Approximate values: calculated results with some random noise added.

With exchange and correlation described by approximate r2SCAN+rVV10, the work of separation for an Ag(001)/CuAlO₂(011̄2) (delafossite structure) stack (remark: this method failed a lab check: a work of adhesion's change between two substrates) is 0.4 J/m2.
The approximate HSE06 functional places the barrier to migration in the [1 1 1̄] direction for nitrogen hopping between interstitial positions in garnet Y₃Al₅O₁₂ (singly negative) at about 1.06 eV.
The entry for a vacancy on the oxygen sublattice neighboring a silicon substitutional on scandium in cubic Sc₂O₃ records the approximate HSE06 pairing energy (neutral pair from neutral constituents, positive if bound) as 1.0 eV.
Our approximate r²SCAN estimate of the ΔEm for migration in the (0 0 1) plane for palladium hopping between interstitial positions in wurtzite ZnO (singly positive, unpaired electrons: 1) is about 0.38 eV.
Approximate r²SCAN puts the metastable (3+/2+) defect level above the top of the valence band for Sb on Ge's site next to a vacancy of Ge in rutile GeO2 (P42/mnm) (remark: the host may rearrange around Sb_Ge–v_Ge(+3); a lower state of Sb_Ge–v_Ge(+3) may be missing) at about 0.40 eV.
The approximate PBE0 value of the (2-/4-) defect level above the top of the valence band for a strontium substitutional on zirconium neighboring a carbon substitutional on oxygen in monoclinic ZrO₂ (P2₁/c) is 4.10 eV.
For tetragonal Hg₂GeSe₄(001)/orthorhombic CaNb₂O₄(100), the conduction band offset (Hg₂GeSe₄ relative to CaNb₂O₄) at the approximate r2SCAN+rVV10 with HSE06 band edges level of theory is about -2.02 eV.
Result for an yttrium substitutional on hafnium in ordered Hf₀.₅Zr₀.₅O₂ (Pc, ordered alloy), approximate HSE06 level, (0/-) defect level above the top of the valence band: 0.51 eV.
With the approximate r2SCAN+rVV10 functional, the work of separation for tetragonal Nb₅Si₃(101) on top of rhombohedral ZnPtF₆(011̄2) (remark: this method failed a lab check: work of separation) works out to about 3.5 J/m2.
